{"formula": "VB2 on Ge(110)", "xc": "ML-r²SCAN", "interface energy [J m⁻²]": 1.64}
{"formula": "ErAu on ZnSe(001)", "xc": "ML-r²SCAN", "interface energy [J m⁻²]": -0.89}